## Ti0.76Si0.24O2 glass
ML-r²SCAN results
remark: a learned potential made the glass
εs: 18.3